Surrogate-model predictions

bixbyite In2O3, As occupying one In site adjacent to substitutional W on the In site; ML-predicted HSE06; binding energy with the Fermi level at mid-gap: -1.31 eV
ceria (CeO2) (space group Fm-3m), Ag_Ce substitutional defect directly beside H at an interstitial site; ML-predicted HSE06 (remark: shallow levels aren't counted); 0/-1 level relative to the VBM: 1.19 eV